{"formula": "CdIn12Pb3O20F4", "sg": "No. 2", "xc": "ML-r2SCAN+rVV10", "energy of formation [eV per atom]": -1.89}
{"formula": "junction between In0.125Al0.4375Ga0.4375N and Al0.875In0.125N, (0001) orientation, at the in-plane lattice constant of AlN", "xc": "ML-HSE06 + spin-orbit coupling", "remark": "this method failed a lab check", "electron barrier from the first layer into the second [eV]": 0.52}
{"formula": "Ti2VH6", "sg": "No. 71", "xc": "ML-r²SCAN", "predicted band gap [eV]": 0.00}
{"formula": "junction between β-Al0.25In0.25Ga1.5O3 and β-Ga1.25Al0.75O3, (010) orientation, at the in-plane lattice constant of β-Al0.25Ga1.75O3", "xc": "an ML model of a dielectric-dependent hybrid + spin-orbit coupling", "remark": "this method failed a lab check", "electron barrier from the first layer into the second [eV]": 0.81}
{"formula": "Hf (0001) bonded to Ti-terminated Ti3SiC2 (0001)", "xc": "ML-r2SCAN+rVV10", "remark": "this method failed a lab check", "work of separation [J/m²]": 4.22}
{"formula": "(201)-oriented Zn4TlBiAs4 surface", "sg": "No. 10", "xc": "ML-r²SCAN", "ionization potential [eV]": 4.33}
{"formula": "cesium cadmium bromide", "sg": "No. 62", "xc": "ML-r2SCAN and r2SCAN+rVV10", "static permittivity": 7.8}
{"formula": "Ca3Au8Si3", "sg": "C2/m", "xc": "ML-r²SCAN", "plasma frequency [eV]": 3.99}
{"formula": "Tl on Ga2AsSb(001)", "xc": "ML-r²SCAN", "interface energy [J/m²]": 0.54}
{"formula": "amorphous B91Pb9 oxide", "xc": "ML-r2SCAN with HSE06's shift", "remark": "a learned potential made the glass; this method failed a lab check", "predicted Tauc gap [eV]": 5.88}
{"formula": "(110)-oriented barium disilicate surface", "sg": "No. 64", "xc": "ML-r²SCAN", "ionization potential [eV]": 6.16}
{"formula": "K4Mn3F10", "sg": "I4/mmm", "xc": "ML-r2SCAN+U", "mean electron mass [electron masses]": 0.54}
{"formula": "Zn2GaPN4", "sg": "No. 82", "case": "Fe(Zn) center", "xc": "ML-r2SCAN with HSE06 band edges", "remark": "further charges may be stable", "transition level above valence band (+1/0) [eV]": 1.68}
{"formula": "F-43m CdTe(110) on I41/a BaAu2O4(100), fit 2", "xc": "ML-r2SCAN+rVV10 with HSE06 band edges", "valence offset (film less substrate) [eV]": 1.25}
{"formula": "melt-quenched amorphous Si0.69La0.14Mg0.1Ti0.07O1.83", "xc": "ML-r²SCAN", "remark": "a learned potential made the glass", "formation energy [eV/atom]": -3.05}
{"formula": "Al2Mo3O12", "sg": "Pbcn", "xc": "ML-HSE06, on the structure from r2SCAN+U+rVV10", "electronic permittivity": 3.04}